Machine-learning estimates, not calculations

compound, symmetry, system, method, binding energy of the -4 complex [eV]
HfZrO4, Pc, "S occupying one O site and a single C atom replacing Zr on neighbouring sites, an ordered alloy", ML-HSE06, 1.96